Surrogate-model predictions

* 4H-SiC, arsenic on the carbon site paired with a missing carbon atom: estimated HSE06 pair binding energy (As_C(+1) + v_C(+1) → As_C–v_C(+2)) 0.38 eV
* cubic InP (F-43m), nearest-neighbour configuration of S at a site normally held by P and Na at an interstitial site: ML-estimated HSE06 equilibrium binding energy at mid-gap -0.42 eV
* baddeleyite (ZrO2), interstitial C directly beside Ca substituting for Zr: surrogate HSE06 binding energy for Ca_Zr(-2) + C_i(-2) → Ca_Zr–C_i(-4) -0.54 eV
* diamond cubic Si (Fd-3m), Bi_Si-Li_i complex: ML-predicted HSE06 reaction energy gain for Bi_Si(0) + Li_i(+1) → Bi_Si–Li_i(+1) -0.03 eV
* β-Ga2O3 (C2/m), nearest-neighbor pair of Si at a Ga site and Nb in place of one Ga atom: surrogate HSE06 neutral binding energy 0.01 eV
* monoclinic HfO2, C at a Hf site paired with Ca at a Hf site: estimated HSE06 binding energy (positive if they attract) (Fermi level at the host's own trapped hole's level) 1.36 eV
* wurtzite GaN, complex of nickel replacing a gallium atom and tantalum in place of one gallium atom: ML-predicted HSE06 binding energy (positive if they attract) (Ni_Ga(0) + Ta_Ga(+2) → Ni_Ga–Ta_Ga(+2)) 0.06 eV
* alpha-quartz SiO2 (P3221), F-on-O substitution immediately neighbouring the Ca-on-Si substitution: estimated HSE06 defect-pair binding energy for Ca_Si(+1) + F_O(+1) → Ca_Si–F_O(+2) 1.55 eV
* α-Al2O3, substitutional Mo on the Al site in the first coordination shell of Si substituting for Al: ML-estimated HSE06 binding energy when E_F lies at the conduction band's bottom 0.32 eV
* orthorhombic Si2N2O, As on Si's site next to O on N's site: ML-HSE06 binding energy (attraction positive) for As_Si(+1) + O_N(+1) → As_Si–O_N(+2) -1.21 eV
* cubic Y2O3, As on O's site next to a vacancy of Y: ML-HSE06 binding energy for As_O(+2) + v_Y(0) → As_O–v_Y(+2) 6.53 eV
* wurtzite AlN, complex of substitutional Na on the Al site and S substituting for N at nearest-neighbour separation: surrogate HSE06 pair binding energy (Na_Al(-2) + S_N(+1) → Na_Al–S_N(-1)) 1.45 eV